# Values estimated by a neural network for real and hypothetical materials (not calculations)

Crystal; Functional; Remark; Ec − EF at the interface [eV]
MoP2 (111) deposited on SiB3 (010); ML-r2SCAN+rVV10 with HSE06 band edges; this method failed a lab check; 0.71
LaNi2 (100) deposited on Si2N2O (110); ML-r2SCAN+rVV10 with HSE06 band edges; this method failed a lab check; 3.32